Learned estimates of DFT results for possibly hypothetical materials.

β-Al1.5In0.25Ga0.25O3/β-Al1.25In0.25Ga0.5O3 on β-Al0.5Ga1.5O3(001) by an ML model of a dielectric-dependent hybrid+SOC (remark: this method failed a lab check) => valence band offset E_v(first layer) − E_v(second layer) -0.08 eV
β-Al0.75In0.5Ga0.75O3/β-Ga2O3 on β-Al0.25Ga1.75O3(010) by an ML model of a dielectric-dependent hybrid+SOC (remark: this method failed a lab check) => valence band offset E_v(first layer) − E_v(second layer) 0.08 eV
PbHfO3/BiAlxSc1−xO3 (x = 0.5) on BiInO3(001) by an ML model of a dielectric-dependent hybrid+SOC (remark: this method failed a lab check) => valence band offset E_v(first layer) − E_v(second layer) 0.26 eV
β-Ga2O3/β-Al0.75In0.5Ga0.75O3 on β-Al1.25Ga0.75O3(010) by an ML model of a dielectric-dependent hybrid+SOC (remark: this method failed a lab check) => valence band offset E_v(first layer) − E_v(second layer) -0.13 eV
Ba0.5Ca0.5Hf0.25Ti0.75O3/CaSnO3 on GdScO3(001) by an ML model of a dielectric-dependent hybrid+SOC (remark: this method failed a lab check) => valence band offset E_v(first layer) − E_v(second layer) 0.81 eV
PbHf0.25Ti0.75O3/PbSnO3 on KTaO3(001) by an ML model of a dielectric-dependent hybrid+SOC (remark: this method failed a lab check) => valence band offset E_v(first layer) − E_v(second layer) 0.46 eV
K0.5Na0.5Ta0.75Nb0.25O3/LaAl0.5Y0.5O3 on SrTiO3(001) by an ML model of a dielectric-dependent hybrid+SOC (remark: this method failed a lab check) => valence band offset E_v(first layer) − E_v(second layer) -0.03 eV
β-AlxIn1−xGaO3 (x = 0.75)/β-(AlxIn1−x)2O3 (x = 0.75) on β-AlGaO3(−201) by an ML model of a dielectric-dependent hybrid+SOC (remark: this method failed a lab check) => valence band offset E_v(first layer) − E_v(second layer) 0.08 eV
β-Al0.75Ga1.25O3/β-In0.25Ga1.75O3 on β-Al0.25Ga1.75O3(−201) by an ML model of a dielectric-dependent hybrid+SOC (remark: this method failed a lab check) => valence band offset E_v(first layer) − E_v(second layer) -0.26 eV
β-Al0.75In0.5Ga0.75O3/β-(AlxGa1−x)2O3 (x = 0.125) on β-Al0.25Ga1.75O3(−201) by an ML model of a dielectric-dependent hybrid+SOC (remark: this method failed a lab check) => valence band offset E_v(first layer) − E_v(second layer) 0.34 eV
β-Al1.25In0.5Ga0.25O3/β-(AlxGa1−x)2O3 (x = 0.75) on β-Al0.75In0.25GaO3(001) by an ML model of a dielectric-dependent hybrid+SOC (remark: this method failed a lab check) => valence band offset E_v(first layer) − E_v(second layer) 0.22 eV
LaScO3/K0.5Na0.5NbO3 on Ba0.5Pb0.5TiO3(001) by an ML model of a dielectric-dependent hybrid+SOC (remark: this method failed a lab check) => valence band offset E_v(first layer) − E_v(second layer) -0.06 eV
BaTixGe1−xO3 (x = 0.5)/BaxSr1−xTiO3 (x = 0.5) on KNbO3(001) by an ML model of a dielectric-dependent hybrid+SOC (remark: this method failed a lab check) => valence band offset E_v(first layer) − E_v(second layer) -0.13 eV
CaSnO3/YAlO3 on SrTiO3(001) by an ML model of a dielectric-dependent hybrid+SOC (remark: this method failed a lab check) => valence band offset E_v(first layer) − E_v(second layer) -0.61 eV
KNbO3/SrHfxTi1−xO3 (x = 0.25) on LaGa0.5Sc0.5O3(001) by an ML model of a dielectric-dependent hybrid+SOC (remark: this method failed a lab check) => valence band offset E_v(first layer) − E_v(second layer) 0.06 eV
β-Ga2O3/β-Al0.75In0.5Ga0.75O3 on β-Al0.25Sc0.25Ga1.5O3(−201) by an ML model of a dielectric-dependent hybrid+SOC (remark: this method failed a lab check) => valence band offset E_v(first layer) − E_v(second layer) -0.32 eV